{"compound": "I4/mmm Rb2HgO2(001) on I-42d CuAlS2(101), fit 2", "method": "ML-r2SCAN+rVV10", "interface dipole [eV]": -1.16}
{"compound": "cubic Xe(110)/anti-Ruddlesden-Popper Ca₄P₂O(001), coincidence cell 2", "method": "ML-r2SCAN+rVV10", "interface dipole [eV]": -0.36}
{"compound": "antifluorite Li₂O(111)/scheelite-type CaZnF₄(112)", "method": "ML-r2SCAN+rVV10", "interface dipole [eV]": -1.51}
{"compound": "orthorhombic Ag₂SO₄(001)/monoclinic V₂Se₉(110)", "method": "ML-r2SCAN+rVV10", "interface dipole [eV]": 0.30}
{"compound": "R-3m Sr2NI(0001) on P2/c YTaO4(001)", "method": "ML-r2SCAN+rVV10", "interface dipole [eV]": -0.44}
{"compound": "rhombohedral GeSb₂Te₄(0001)/monoclinic TaON(111̄)", "method": "ML-r2SCAN+rVV10", "interface dipole [eV]": -0.38}
{"compound": "tetragonal BaWO₄(101)/monoclinic As₂Te₃(001), coincidence cell 2", "method": "ML-r2SCAN+rVV10", "interface dipole [eV]": -0.85}
{"compound": "cubic LiBr(100)/pyrochlore Ca₂Ta₂O₇(110)", "method": "ML-r2SCAN+rVV10", "interface dipole [eV]": 0.50}
{"compound": "Cmcm CaPtO3(110) on Pnma CaZrO3(001)", "method": "ML-r2SCAN+rVV10", "interface dipole [eV]": 0.74}
{"compound": "cubic ScNiSb(110)/orthorhombic BaNb₂O₆(001)", "method": "ML-r2SCAN+rVV10", "interface dipole [eV]": 0.55}
{"compound": "R-3m RbHoSe2(0001) on I41/amd CaCrO4(100)", "method": "ML-r2SCAN+rVV10", "interface dipole [eV]": -3.55}
{"compound": "palmierite-type Sr₃V₂O₈(0001)/cubic LaAlO₃(110)", "method": "ML-r2SCAN+rVV10", "interface dipole [eV]": -1.85}
{"compound": "trigonal SrMg₂N₂(101̄1)/tetragonal Rb₂CaH₄(001)", "method": "ML-r2SCAN+rVV10", "interface dipole [eV]": 1.13}
{"compound": "tetragonal MnGa(001)/trigonal MgO₂H₂(0001)", "method": "ML-r2SCAN+rVV10", "interface dipole [eV]": 2.36}
{"compound": "hexagonal Na₃Sb(101̄0)/orthorhombic ScAlN₂(110) [wurtzite (10-10)]", "method": "ML-r2SCAN+rVV10", "interface dipole [eV]": -0.37}
{"compound": "delafossite PtCoO₂(011̄2)/cubic CaS(100)", "method": "ML-r2SCAN+rVV10", "interface dipole [eV]": 1.32}
{"compound": "tetragonal RuIn₃(001)/orthorhombic Cs₂S₃(010)", "method": "ML-r2SCAN+rVV10", "interface dipole [eV]": 1.94}
{"compound": "cubic SrTl(100)/tetragonal Ba₂ZnN₂(001)", "method": "ML-r2SCAN+rVV10", "interface dipole [eV]": 2.51}
{"compound": "Fm-3m TiN(100) on P-3m1 La2O2Se(01-11)", "method": "ML-r2SCAN+rVV10", "interface dipole [eV]": 0.32}
{"compound": "tetragonal CaO₂(001)/cubic TiPtGe(110)", "method": "ML-r2SCAN+rVV10", "interface dipole [eV]": 0.56}
{"compound": "β-Ba₂TiO₄(101̄)/tetragonal AlGaAs₂(112) [zincblende (110)]", "method": "ML-r2SCAN+rVV10", "interface dipole [eV]": -2.31}
{"compound": "cubic SnTe(100)/tetragonal CuInS₂(110)", "method": "ML-r2SCAN+rVV10", "interface dipole [eV]": -0.74}
{"compound": "C2/m AlWO4(20-1) on F-43m AlP(110)", "method": "ML-r2SCAN+rVV10", "interface dipole [eV]": 0.42}
{"compound": "Fm-3m CoSi2(111) on Fm-3m K2Te(110)", "method": "ML-r2SCAN+rVV10", "interface dipole [eV]": 2.50}
{"compound": "Fm-3m KCl(110) on F-43m BeTe(110)", "method": "ML-r2SCAN+rVV10", "interface dipole [eV]": -2.11}
{"compound": "P63mc ZnO(0001)A on Pnma GdGaO3(110)", "method": "ML-r2SCAN+rVV10", "interface dipole [eV]": 0.11}
{"compound": "C49 ZrSi₂(001)/trigonal SrMg₂Sb₂(0001)", "method": "ML-r2SCAN+rVV10", "interface dipole [eV]": 0.81}
{"compound": "rhombohedral As(0001)/rhombohedral MoS₂(0001)", "method": "ML-r2SCAN+rVV10", "interface dipole [eV]": -0.20}
{"compound": "fluorite CaF₂(111)/hexagonal Sr₃GaN₃(0001)", "method": "ML-r2SCAN+rVV10", "interface dipole [eV]": 0.14}
{"compound": "P-3m1 SnS2(0001) on C2/m Ga2O3(100)", "method": "ML-r2SCAN+rVV10", "interface dipole [eV]": -0.26}
{"compound": "monoclinic LuNbO₄(110)/orthorhombic Zn₂SnO₄(010) [spinel (110)]", "method": "ML-r2SCAN+rVV10", "interface dipole [eV]": -1.38}
{"compound": "monoclinic Zn₂V₂O₇(110)/SiO₂(001) [P4₁2₁2]", "method": "ML-r2SCAN+rVV10", "interface dipole [eV]": -2.31}